However they are worded, all statements below give machine-learned estimates of the named method's results, not calculations or measurements. Some random noise has been added.

Within the surrogate r2SCAN approximation, the bulk-to-interface transfer energy (dopant energy at the best interface site minus that in the semiconductor) for Al on the Si sublattice at the plane of contact between TaNi3 and Si(001) (remark: an idealized interface) takes the value -1.04 eV.
This section concerns one Na atom in an interstitial position next to Ba at a site normally held by Ge in SiGe, ordered as zinc blende (the real alloy is random), whose complex binding energy (sum of the two neutral formation energies minus that of the neutral pair) in surrogate HSE06 is about 2.1 eV.
For Cu(111) on Si-ended W5Si3-type W5Si3(110) with H at a coverage of 2/3 ML between them (remark: not checked against measurements), the surrogate r2SCAN work of separation after relaxation is about 0.8 J/m2.
For a system consisting of a film of Sn(100) on V-ended cubic perovskite-type SrVO3(001) with a sheet density of 6.9e14 S atoms per cm² at the interface (remark: not checked against measurements), the surrogate r2SCAN relaxed separation energy per unit area is 0.32 J/m².
The surrogate HSE06 value of the neutral-pair binding energy for the 1NN complex of P on a host lattice site with Te on the Ge sublattice in Ge is about 0.9 eV.
Our surrogate r2SCAN estimate of the segregation energy per dopant atom for an interface between HfGe and Si(110) containing the Zr interstitial (remark: an idealized interface) is about -3.1 eV.
